About these data: all values are estimated by a machine-learned model of the named method and are neither calculated nor measured. Some random noise has been added.

For Al3Sc(111) on TiSi2(111) (C49 structure) with 0.62 ML of O where the two meet (remark: this method has passed no lab check, and failed one on pairs that react), we find the ML-estimated r2SCAN+rVV10 work of separation to be about 1.1 J/m2.
Based on ML-estimated r2SCAN, the solute segregation energy (energy with the dopant at its preferred interface site less that with it in the semiconductor) for a single Zn atom replacing Si in the interfacial region of amorphous Y2O3/SiGe(001) (remark: an idealized interface; a learned potential made the glass) is estimated at -1.39 eV.
The ML-estimated HSE06 functional places the full dissociation energy (cost of separating the cluster into a vacancy and individual dopants, all neutral) for a complex of one vacancy and one Te and one B on adjoining lattice sites in silicon at 3.69 eV.
For a single Sb atom replacing Ge with one Pt atom in an interstitial position as its nearest neighbour in SiGe (remark: all defects neutral), we find the ML-estimated HSE06 binding energy to be 0.24 eV.
For Al on a host lattice site at the junction of HfSi (FeB type) and SiGe(110) (remark: an idealized interface), we find the ML-estimated r2SCAN segregation energy (energy change on moving the dopant from inside the semiconductor to its most stable interface site) to be -0.8 eV.
The value we adopt for the ML-estimated r2SCAN segregation energy (best interface site versus semiconductor bulk, negative values favour pile-up) of B at a site normally held by Si at the interface of Si(001) with an overlayer of NbGe2 (remark: an idealized interface) is -0.48 eV.
The entry for an extra Zn atom between lattice sites placed at the Al-on-Si(110) interface (remark: an idealized interface) records the ML-estimated r2SCAN solute segregation energy (energy with the dopant at its preferred interface site less that with it in the semiconductor) as -2.32 eV.
Modelling a single C atom replacing S in the first coordination shell of a single N adatom in monolayer MoS2 (remark: all defects neutral) with ML-estimated HSE06, one finds that the pair binding energy is 2.8 eV.
[ML-estimated r2SCAN+rVV10] The work of separation (relaxed separated slabs minus the joined interface, per unit area, with the impurity on its preferred side) for Bi(0001)/Mo-ended cubic perovskite-type SrMoO3(001) with Zr at 1.00 monolayer coverage between film and substrate (remark: this method has passed no lab check, and failed one on pairs that react) is about 2.5 J/m².
Property: binding energy (separated minus paired, all defects neutral); system: Hf at an interstitial site with an interstitial Ta atom as its nearest neighbour in zinc-blende ZnSe; ML-estimated HSE06 value: 1.8 eV.
This section concerns the 1NN complex of a single P atom replacing Si with the Be-on-Ge substitution in SiGe, ordered as zinc blende (the real alloy is random) (remark: all defects neutral), whose defect-defect binding energy in ML-estimated HSE06 is 1.8 eV.
For V on SiGe(110) with Te at a site normally held by Si at the interface (remark: an idealized interface), ML-estimated r2SCAN gives the segregation energy per dopant atom as -2.1 eV.
According to ML-estimated HSE06, the pairing energy (isolated neutral defects minus neutral pair, positive if bound) for substitutional Si on the Mo site directly beside a single Y atom replacing Mo in monolayer MoSe2 equals about 1.14 eV.
With exchange and correlation described by ML-estimated HSE06, the interstitial trapping energy for the defect in silicon made by adding one Pt atom in an interstitial position to a vacancy whose nearest neighbours include four Zn (remark: all defects neutral) is 2.1 eV.
With the ML-estimated r2SCAN functional, the relaxed interfacial work of separation for an overlayer of CuAu(101) on Zr-ended aluminium diboride-type ZrB2(0001) with N impurities at 1.2e15 cm⁻² at the buried interface (remark: not checked against measurements) works out to 1.3 J/m2.
